Surrogate-model predictions

[ML-HSE] c-In₂O₃, Sc at the In position adjacent to B at the In position: pairing energy for (B_In-Sc_In)⁰ from B_In⁰ + Sc_In⁰ (isolated defects minus complex) = 0.11 eV
[estimated HSE] ZnTe (F-43m), B on Zn's site next to interstitial Co: pairing energy for Fermi level at the conduction band minimum (isolated defects minus complex) = 0.64 eV
[surrogate HSE] α-Al₂O₃ (R-3c, #167), Lu at the Al position adjacent to C at the Al position: pairing energy for (C_Al-Lu_Al)⁻³ from C_Al⁻³ + Lu_Al⁰ (isolated defects minus complex) = 0.76 eV
[estimated HSE] sinoite (Si₂N₂O), S at the O position adjacent to In at the Si position: pairing energy for (In_Si-S_O)⁺³ from In_Si⁺¹ + S_O⁺² (isolated defects minus complex) = 3.22 eV
[ML-HSE] 3C-SiC, interstitial N adjacent to interstitial Cu: pairing energy for Fermi level at the conduction band minimum (isolated defects minus complex) = 1.71 eV
[ML-predicted HSE] β-Ga₂O₃, S at the O position adjacent to I at the O position: pairing energy for (I_O-S_O)⁺⁵ from I_O⁺¹ + S_O⁺⁴ (isolated defects minus complex) = -0.73 eV
[surrogate HSE] hexagonal La₂O₃ (P-3m1, #164), interstitial N adjacent to Li at the La position: pairing energy for (Li_La-Nᵢ)⁻³ from Li_La⁻² + Nᵢ⁻¹ (isolated defects minus complex) = 0.08 eV
[estimated HSE] zinc-blende InP (F-43m), Nb on In's site next to Te on P's site: pairing energy for neutral pair from neutral constituents (isolated defects minus complex) = 0.35 eV
[ML-estimated HSE] tetragonal SrTiO3 (I4/mcm), Ag on Sr's site next to Ge on Ti's site: pairing energy for Fermi level in the middle of the gap (isolated defects minus complex) = -0.05 eV
[ML-estimated HSE] cubic CaF₂, interstitial Mn adjacent to Sc at the Ca position: pairing energy for neutral pair from neutral constituents (isolated defects minus complex) = 1.1 eV
[ML-estimated HSE] monoclinic HfO₂ (P2₁/c, #14), Se at the O position adjacent to Mg at the Hf position: pairing energy for (Mg_Hf-Se_O)⁺⁴ from Mg_Hf⁰ + Se_O⁺⁴ (isolated defects minus complex) = 3.99 eV
[ML-predicted HSE] beta-Si₃N₄, Te at the N position adjacent to Nb at the Si position: pairing energy for Fermi level at the conduction band minimum (isolated defects minus complex) = 1.43 eV